{"compound": "amorphous N0.9Ga0.1O1.5–GaN interface", "method": "ML-r²SCAN with hybrid band edges", "remark": "a learned potential made the glass; this method failed a lab check", "electron barrier [eV]": 2.63}
{"compound": "amorphous Mg0.9Si0.1O1.1–4H-SiC interface", "method": "ML-r²SCAN with hybrid band edges", "remark": "a learned potential made the glass; this method failed a lab check", "electron barrier [eV]": 0.23}
{"compound": "amorphous Hf0.7Ta0.3O2.15 on Si3Ge", "method": "ML-r²SCAN with hybrid band edges", "remark": "a learned potential made the glass; this method failed a lab check", "electron barrier [eV]": 1.40}
{"compound": "amorphous Ti0.7Y0.3O1.59N0.18 on GaN", "method": "ML-r²SCAN with hybrid band edges", "remark": "a learned potential made the glass; this method failed a lab check", "electron barrier [eV]": 0.65}